A fitted model's guesses for known or invented materials

Formula	Symmetry	System	Theory	Surface energy per unit area [J/m^2]
AgMgPt	Pnma	(100) surface	ML-r2SCAN	1.20
triclinic LaTi7V8B16	P-1	(132) slab	ML-PBEsol	2.80
trigonal Ca3Ta4Sn3N4O6	P-3m1	(0001) slab	ML-r2SCAN	0.15
tetragonal SrNd2CuO5	P4/mbm	(001) slab	ML-r2SCAN	1.38
tetragonal MnMoSn	P4/nmm	(001) slab	ML-r2SCAN	0.49
orthorhombic Pb5HfO8	P21212	(001) slab	ML-r2SCAN+rVV10	0.44
Ba5P9	Fdd2	(100) surface	ML-r2SCAN	0.50
Ca2Ga2Te2S3	P-3m1	(0001) surface	ML-r2SCAN	0.03